Estimates from a network trained on simulations for materials that may not exist (not first-principles results)

formula  symmetry  case  theory  remark  result
TlCuNi2Ge2Te5  P1  -  ML-DFT-r2SCAN  -  shear modulus 21.0 GPa
interface between Ni$_{3}$Ge and 6H-SiC(0001)  -  -  ML-r²SCAN with HSE06 band edges  this method failed a lab check  electron barrier 1.20 eV
ScCo$_{4}$P$_{2}$  P2, No. 3  (011) face  an ML model of the study of adsorption in HSE06+D4 (starting from r²SCAN's structures)  -  adsorption energy of H by HSE06+D4 -1.06 eV
In$_{0.4375}$Ga$_{0.5625}$As$_{0.3125}$P$_{0.6875}$–AlAs$_{1-x}$Sb$_{x}$ (x = 0.5) heterointerface on a (001) InAs substrate  -  -  ML-HSE06 + SOC  this method failed a lab check  electron barrier from the first layer into the second 0.67 eV